ML estimates for materials that may not exist (not calculations)

When Ti18Fe16SbIr3Rh2 (#58) is calculated with ML-r²SCAN, the Poisson's ratio is 0.260. We ran ML-r²SCAN on RhLa2Ba3 (#71) and found that its Poisson's ratio is 0.264. We ran ML-r2SCAN+rVV10 on SnIn2Te3 (C2/m) and found that its Poisson's ratio is 0.300. When SrCoSn2 (Cmcm) is calculated with ML-r²SCAN, the Poisson's ratio is 0.239. We ran ML-r²SCAN on Hg2GeSiSb4 (I-4) and found that its Poisson's ratio is 0.288. We ran ML-r2SCAN+rVV10 on LaLi2Br5 (#62) and found that its Poisson's ratio is 0.280. We ran ML-r2SCAN+rVV10 on RbK2As12I3O18 (#191) and found that its Poisson's ratio is 0.287. When Co2GaAl6Mn2 (#202) is calculated with ML-r²SCAN, the Poisson's ratio is 0.224. We ran ML-r2SCAN+U on NbTi2MnO8 (#65) and found that its Poisson's ratio is 0.298. We ran ML-r²SCAN on AgCs2I4 (#64) and found that its Poisson's ratio is 0.320. We ran ML-r2SCAN+U on Fe2MoO6 (P-421m) and found that its Poisson's ratio is 0.319. We ran ML-r2SCAN+rVV10 on NaFeAsH7C6O6 (P-1) and found that its Poisson's ratio is 0.290. We ran ML-r²SCAN on CoPTe (#29) and found that its Poisson's ratio is 0.187. When NiWAs2 (#62) is calculated with ML-r²SCAN, the Poisson's ratio is 0.278. We ran ML-r²SCAN on Pt3HfSc2 (#71) and found that its Poisson's ratio is 0.350. We ran ML-r²SCAN on Cu6Ru7Sc4 (#139) and found that its Poisson's ratio is 0.325.